All values below are estimates from a machine-learned model of what the named method would give, not calculations or measurements. Some random noise has been added.

Turning to the Pd-Zn pair (Pd_Ge–Zn_i) in zinc-blende SiGe (an ordered alloy), the ML-DFT-HSE06 pair binding energy (positive = bound) for neutral defects amounts to 1.8 eV.
The predicted Eb (neutral defects, energy released on pairing) for Au on Al's site next to F on As's site in zinc-blende AlAs (F-43m), using ML-DFT-HSE06, is about 2.7 eV.
This section concerns the Pt(001)/tetragonal zirconia-type ZrO$_2$(001) junction incorporating Mg at a dose of 1.2e15 cm^-2 (remark: this method failed a lab check: a work of adhesion's change between two substrates), whose interfacial work of separation (both surfaces relaxed, impurity retained by the one that binds it more strongly) in ML-r2SCAN+rVV10 is 1.8 J m⁻².
Method: ML-r2SCAN+rVV10; property: separation energy per unit area (after relaxation, impurity kept on the side that minimizes the energy); structure: In(101) deposited over B at 0.91 monolayer coverage on MgF$_2$(110) (remark: this method failed a lab check: a work of adhesion's change between two substrates); value: 0.6 J m⁻².
Result for Al-ended V$_2$AlC(0001) coated with Cu(001), with an amount of B equivalent to 0.50 ML at the boundary (remark: not checked against measurements), ML-DFT-r2SCAN level, relaxed adhesion energy (work per area to split the interface, minimized over which surface keeps the impurity): 2.37 J m⁻².
According to ML-DFT-HSE06, the binding energy (positive if they attract) (between neutral defects) for interstitial Nb next to interstitial O in wurtzite AlN (P63mc) equals 5.71 eV.
What does ML-DFT-HSE06 give for the pair binding energy for neutral pair from neutral constituents (> 0 is attractive) of the (P_N + Cr_i) complex in sinoite (Si2N2O)? 1.40 eV.
[ML-DFT-HSE06] The binding energy (positive if they attract) (between neutral defects) for a calcium–boron defect pair (Ca_{Ge}–B_{i}) in Ge is about 3.5 eV.
Going by ML-r2SCAN+rVV10, the relaxed work of separation (impurity left on the energetically preferred surface) for the Al$_3$Sc(111)-on-VSi-ended V$_3$Si(001) interface carrying Mg at a coverage of 0.45 ML (remark: this method has passed no lab check, and failed one on pairs that react) should be 1.87 J m⁻².
The ML-DFT-HSE06 functional places the association energy (energy cost of separating the pair) for neutral pair from neutral constituents for an Y atom occupying a Si lattice site neighboring a Hf atom occupying a Si lattice site in zinc blende Si0.5Ge0.5 (F-43m, compositionally ordered alloy) at 1.7 eV.
Density functional theory with ML-DFT-HSE06 puts the interstitial detachment energy (cost of moving the added interstitial far from the cluster, all species neutral) for an interstitial Cr atom added to a vacancy with two Zn on neighbouring lattice sites in α-germanium at 2.2 eV.
We consider a layer of Rh(001) on a substrate of LaPO$_4$(010) with Mn at 2.3 atoms per nm² sandwiched between them (remark: not checked against measurements), for which the ML-DFT-r2SCAN work of adhesion (energy per area to part the interface into relaxed surfaces, leaving the impurity where the energy is lower) is 0.6 J m⁻².
Result for Co at an interstitial site trapped by the dopant-decorated vacancy B4V in diamond cubic Si (Fd-3m) (remark: all defects neutral), ML-DFT-HSE06 level, binding energy of the added interstitial: 2.1 eV.
Note on interstitial Al next to interstitial Na in diamond cubic Si (Fd-3m): pairing energy (neutral pair from neutral constituents, energy released on pairing) with ML-DFT-HSE06 is about 0.70 eV.
Entry for a complex of Mn replacing Zn and Fe at an interstitial site (Mn_Zn–Fe_i) in zinc-blende ZnS (F-43m, #216): ML-DFT-HSE06 binding energy (positive if they attract) (between neutral defects) = 1.9 eV.
